According to ML-DFT-r2SCAN, K2GeO3 in Cmc21 has a lattice vibrational free energy at 600 K of -95 meV/atom.

According to ML-r²SCAN+rVV10 with HSE06 band edges, CsPbF3(100) with a TeO3(01-12) overlayer has a conduction band offset of the film with respect to the substrate of -2.83 eV.

At the ML-r²SCAN+rVV10 level, Li2Nb2ReI14 in #8 shows a Young modulus of 18.7 GPa.

At the ML-DFT-r2SCAN level, Ag7P in #225 shows an ε2 at 0.5 eV excluding the intraband (Drude) term of 96.